# Neural-network predictions for known or invented materials (not simulated directly)

We ran ML-r²SCAN+rVV10 with HSE06 band edges on Li2O(111) (antifluorite structure) covered by Al3Sc(111) and found that its n-SBH is 4.61 eV.
We ran ML-DFT-PBEsol on La2CuSnAs3 (P-4m2, no. 115) and found that its bulk modulus B is 72 GPa.
When the (01-12) Ta2FeRh3 surface (R-3m, no. 166) is calculated with ML-DFT-r2SCAN, the surface energy γ is 2.55 J/m^2.
We ran ML-DFT-r2SCAN on Mg2ScSe3 (C2/m, no. 12) and found that its intraband plasma frequency is 2.76 eV.
When La16W7.5Ga7.1In5O64.5 glass is calculated with ML-DFT-r2SCAN (remark: a learned potential made the glass), the static relative permittivity ε_r is 18.4.
When InAlOS2 (Cmc2_1, no. 36) is calculated with ML-r²SCAN and r²SCAN+rVV10, the low-frequency dielectric constant is 9.9.
When SmScPt (P-62m) is calculated with ML-DFT-r2SCAN, the shear modulus of elasticity is 20.4 GPa.
When BiScCl6 (C2) is calculated with ML-r²SCAN+rVV10, the effective mass of a hole (m*_h) is 2.81 m₀.
When V3Fe5CoF26 (R-3) is calculated with ML-r²SCAN+U, the predicted band-gap energy is 0.74 eV.
We ran ML-r²SCAN with HSE06's shift on germanium-silicon-tellurium glass (19 at.% Ge, 19 at.% Si and 62 at.% Te) (remark: a learned potential made the glass; this method failed a lab check) and found that its predicted Tauc band gap is 0.78 eV.
When MoSi (P2_13, no. 198) is calculated with ML-DFT-PBEsol, the shear modulus of elasticity is 117 GPa.
We ran ML-DFT-r2SCAN on the a-Al2O3/crystalline MoNi interface, interfacial oxygen 2 nm⁻² (remark: a learned potential made the glass) and found that its unrelaxed W_ad is 2.19 J/m^2.
When Sr3Zn2Si4 (C2/m, no. 12) is calculated with ML-DFT-r2SCAN, the intraband plasma frequency is 2.52 eV.
When Lu14ZrHfTe8O48 (P2, no. 3) is calculated with ML-DFT-r2SCAN, the bulk modulus B is 160 GPa.
When H3SbO3 (Cmc2_1, no. 36) is calculated with ML-r²SCAN+rVV10, the formation energy is -1.14 eV/atom.
When Ca7Mn7Cu8OsF49 (P312) is calculated with ML-r²SCAN+U and HSE06, the low-frequency dielectric constant is 7.6.
We ran ML-RPBE on the (001) Nb2Cr4C3 surface (Amm2, no. 38) and found that its DFT-RPBE adsorption energy E_ads of H is -0.70 eV.
We ran ML-DFT-r2SCAN on Li3V4AgS4O24 (P312) (at 300 K) and found that its lattice thermal conductivity without isotope scattering is 1.17 W m⁻¹ K⁻¹.
When orthorhombic Nb2B3(010)/hexagonal GaS(0001) is calculated with ML-r²SCAN+rVV10 (remark: this method failed a lab check), the interfacial work of separation is 1.57 J/m^2.
When the (010) U3Te2Ni4 surface (P-1, no. 2) is calculated with ML-DFT-r2SCAN, the E_ads of CH3 (r2SCAN) is 0.26 eV.
We ran ML-r²SCAN+rVV10 with HSE06 band edges on the tetragonal InGaAs2(100) [zincblende (110)]/trigonal SrMg2N2(10-11) heterojunction and found that its E_v(film) - E_v(substrate) is 0.38 eV.
We ran ML-r²SCAN+rVV10 with HSE06 band edges on a F atom occupying a S lattice site in Hf2ZrS6 (C2/m, no. 12) (in the growth that favours it most) (remark: further charges may be stable) and found that its defect formation energy at mid-gap is 0.20 eV.
When Ba3Pd3Pt11Rh (P-3m1, no. 164) is calculated with ML-DFT-r2SCAN, the bulk resistivity at room temperature is 48 micro-ohm cm.
When germanium-silicon-selenium glass (40 at.% Ge, 14 at.% Si and 46 at.% Se) is calculated with ML-r²SCAN+rVV10 (remark: a learned potential made the glass), the E is 33.1 GPa.